Neural-network predictions for real and hypothetical materials (not simulated directly):

Formula  Space group  Functional  Specific heat at constant volume at 298 K [J/(g K)]
orthorhombic Ba4PdCuO6  No. 63  ML-r²SCAN  0.323
orthorhombic Rb2Zn3Se4  No. 72  ML-r²SCAN  0.318
Ni2InS3  Pc  ML-r²SCAN  0.413
orthorhombic TiGa4Co2As3Rh6  No. 59  ML-r²SCAN  0.290
tetragonal SrMn2N2  No. 139  ML-r²SCAN  0.456
orthorhombic MnPtO3  No. 71  ML-r2SCAN+U  0.317
FeAgSb  P4/nmm  ML-r²SCAN  0.253
monoclinic SrSeMoS3  No. 11  ML-r²SCAN  0.383
tetragonal Rb2CaCdF6  No. 125  ML-r²SCAN  0.517
tetragonal Y2Ni2Ag  No. 127  ML-r²SCAN  0.298
rhombohedral Er3InS6  No. 146  ML-r²SCAN  0.287
rhombohedral NiSi(BO3)2  No. 148  ML-r2SCAN+U  0.688
orthorhombic Al2GeO5  No. 63  ML-r²SCAN  0.643
ScTe3  C2/m  ML-r2SCAN+rVV10  0.227
tetragonal MgTiN2  No. 141  ML-r²SCAN  0.728
Ca2Pb4W9O24  P1  ML-r2SCAN+U  0.256
BaZnBr2O7  P1  ML-r²SCAN  0.450
half-Heusler ThRhSb  -  ML-r2SCAN+rVV10  0.162
rhombohedral ordered MgTe0.5S0.5  No. 160  ML-r2SCAN+rVV10  0.436
monoclinic AcB3O6  No. 15  ML-r²SCAN  0.412
triclinic Li2PtWO6  No. 2  ML-r²SCAN  0.376
triclinic CaTi6O13  No. 2  ML-r²SCAN  0.693
monoclinic Mg2HgZn2Se5  No. 5  ML-r2SCAN+rVV10  0.301
tetragonal ordered AlSb0.75As0.25  No. 121  ML-r2SCAN+rVV10  0.327